# A fitted model's guesses for real and hypothetical materials (not calculations)

ML-r2SCAN+rVV10 run on SrSnO3(010)/AgInSe2(103) interface (remark: this method failed a lab check) finished: work of separation = 1.0 J/m²
ML-r2SCAN+rVV10 run on PtSb(10-11)/PbSe(111) interface, lattice match 3 (remark: this method failed a lab check) finished: work of separation = 0.9 J/m²
ML-r2SCAN+rVV10 run on NbAs2(20-1)/RuP2(010) interface (remark: this method failed a lab check) finished: work of separation = 1.8 J/m²
ML-r2SCAN+rVV10 run on Pm-3m KMnF3(100) on Fdd2 Y3Ge5(001) (remark: this method failed a lab check) finished: work of separation = 1.1 J/m²
ML-r2SCAN+rVV10 run on Fd-3m TiW(111) [bcc (111)] on Pnnm CaBr2(110) (remark: this method failed a lab check) finished: work of separation = 0.8 J/m²
ML-r2SCAN+rVV10 run on Te2O5(001)/CaCN2(01-12) interface (remark: this method failed a lab check) finished: work of separation = 0.7 J/m²
ML-r2SCAN+rVV10 run on MgF2(110)/PdSi(101) interface (remark: this method failed a lab check) finished: work of separation = 0.5 J/m²
ML-r2SCAN+rVV10 run on K2S3(100)/InSe(0001) [P63/mmc] interface (remark: this method failed a lab check) finished: work of separation = 0.2 J/m²